Ca2NiC [P-6m2] | ML-r2SCAN meta-GGA | interband contribution to ε_2 at 2 eV: 7
Sc5CdSnPt9Au [P-6] | ML-r2SCAN meta-GGA | interband contribution to ε_2 at 2 eV: 18
Y-Zn-Sr compound YZn3Sr3 [P63/m] | ML-r2SCAN meta-GGA | interband contribution to ε_2 at 2 eV: 13
Ac6GeSe5 [C2/m] | ML-r2SCAN meta-GGA | interband contribution to ε_2 at 2 eV: 2.7